Surrogate-model predictions

alpha-Al2O3 [R-3c], Si_Al substitution next to interstitial Co
functional: estimated HSE06
pair binding energy (Si_Al(+1) + Co_i(+3) → Si_Al–Co_i(+4)): -1.1 eV

monoclinic HfO2 [P21/c], nearest-neighbour configuration of an interstitial N atom and one Sn atom in place of a host Hf atom
functional: ML-estimated HSE06
fixed-charge binding energy (q = +3): 0.56 eV

4H-SiC, interstitial Cl immediately neighbouring S on the C sublattice
functional: surrogate HSE06
remark: shallow levels aren't counted
0/-1 ionization level above the VBM: 2.91 eV